All results below come from a machine-learned surrogate that estimates what the named method would give; none is a calculation or measurement. Some random noise has been added.

The entry for the Bi_Ge substitutional defect at the buried interface of La₂O₃-covered Ge(100) (remark: an idealized interface; a learned potential made the glass) records the ML-predicted DFT (r2SCAN) dopant segregation energy as -1.0 eV.
In this work, the interface segregation energy (referenced to the dopant inside the semiconductor, negative if the best interface site attracts it) for the Be-on-Si substitution at the junction of LuSi and SiGe(100) (remark: an idealized interface) at the ML-predicted DFT (r2SCAN) level is -2.0 eV.
The entry for Se on the Ge sublattice at an interface site in the ZrSi/Ge(100) stack (remark: an idealized interface) records the ML-predicted DFT (r2SCAN) segregation energy per dopant atom as -2.80 eV.
Our ML-predicted DFT (r2SCAN) estimate of the best-site segregation energy for As at a site normally held by Ge at the Ge(100) face beneath a layer of Cr (bcc) (remark: an idealized interface) is about -1.1 eV.
Result for the Cu interstitial at the interface between Ga and Si(110) (remark: an idealized interface), ML-predicted DFT (r2SCAN) level, segregation energy (energy change on moving the dopant from inside the semiconductor to its most stable interface site): -1.58 eV.
Note on Zr at an interstitial site at the interface of HfGe on Ge(110) (remark: an idealized interface): dopant segregation energy (best interface site relative to the semiconductor interior, negative if the interface is preferred) with ML-predicted DFT (r2SCAN) is about -2.57 eV.
Here the dopant segregation energy for the N interstitial placed at the NiSi-on-Ge(110) interface (remark: an idealized interface) is given by ML-predicted DFT (r2SCAN) as -1.46 eV.
According to ML-predicted DFT (r2SCAN), the best-site segregation energy for the Mn_i defect at an interface site in the HfSi₂ (C49)/SiGe(100) stack (remark: an idealized interface) equals -2.8 eV.
In the ML-predicted DFT (r2SCAN) description of Gd on SiGe(110) with C on the Si sublattice at the interface (remark: an idealized interface), the best-site segregation energy (interface minus semiconductor interior) is about -0.75 eV.
Property: interface segregation energy (lowest-energy interface site minus semiconductor bulk site); system: interstitial H at the interface that Si(100) forms with CaGe (remark: an idealized interface); ML-predicted DFT (r2SCAN) value: -1.5 eV.
ML-predicted DFT (r2SCAN) interface segregation energy for the Sb-on-Si substitution at the interface of YGa₂ on Si(111) (remark: an idealized interface): -0.57 eV.
The ML-predicted DFT (r2SCAN) dopant segregation energy (positive if the dopant prefers the semiconductor interior to every interface site) for a single Sn atom replacing Ge at the interface between Pb and Ge(100) (remark: an idealized interface) is -0.8 eV.
The ML-predicted DFT (r2SCAN) number for the segregation energy per dopant atom of N on the Ge sublattice in the interfacial region of V/Ge(100) (remark: an idealized interface) is about -3.90 eV.
With the ML-predicted DFT (r2SCAN) functional, the segregation energy (final minus initial energy as the dopant leaves the semiconductor interior for the best interface site) for the O interstitial at the boundary between SiGe(100) and a film of V₃B₂ (relaxed from COD 1510850) (remark: an idealized interface) works out to -0.7 eV.
The table lists the ML-predicted DFT (r2SCAN) segregation energy (energy change on moving the dopant from inside the semiconductor to its most stable interface site) for the Zn interstitial located at the Si(111)/Bi boundary (remark: an idealized interface) as -2.0 eV.
Next is the F_i defect located at the Si(100)/Pd₂As boundary (remark: an idealized interface), where ML-predicted DFT (r2SCAN) puts the segregation energy (minimum dopant energy over interface sites minus its energy within the semiconductor) at about -0.2 eV.
The entry for one Te atom in place of a host Si atom at the interface between IrO₂ and Si(110) (remark: an idealized interface) records the ML-predicted DFT (r2SCAN) minimum segregation energy (interface minus semiconductor interior, at the most favourable site) as -4.02 eV.
